Predictions of a model fitted to DFT for real and hypothetical materials (not first-principles results)

At the ML-r²SCAN level, Ba3Al2S6 (C222) shows a birefringence Δn of 0.042.

According to ML-B3LYP, of the electrons alone, at long wavelengths, Sr7MgNb16O48 (Cm) has a birefringence Δn of 0.119.

According to ML-r2SCAN and HSE06, CaSmCuO3F (P4/nmm) has a birefringence Δn of 0.238.

According to ML-r²SCAN, Al4Hf3O12 (P-1) has a birefringence Δn of 0.044.